Learned estimates of DFT results for possibly hypothetical materials

At the ML-r2SCAN+U level, orthorhombic NiPt3O6 (nickel platinum oxide) [No. 55] shows a hole mass of 1.31 m_e. At the ML-r²SCAN level, monoclinic HfTa2O7 (hafnium tantalum oxide) [No. 8] shows a hole mass of 3.4 m_e. According to ML-HSE06+SOC, rhombohedral YInSe2 (yttrium indium selenide) [No. 160] has a hole mass of 0.239 m_e. At the ML-r2SCAN+rVV10 level, CsSbBr6 [C2/m] shows a hole mass of 2.11 m_e. According to ML-r²SCAN, Sc5B4N9 [Pbcm] has a hole mass of 0.98 m_e. At the ML-r2SCAN+rVV10 level, orthorhombic AgLi2SbSe4 [No. 43] shows a hole mass of 1.13 m_e. At the ML-r²SCAN level, Cs4Po3As6P2OsO32 [P-3] shows a hole mass of 15.5 m_e. According to ML-r²SCAN, rhombohedral In2LuSb5O12 [No. 148] has a hole mass of 3.7 m_e.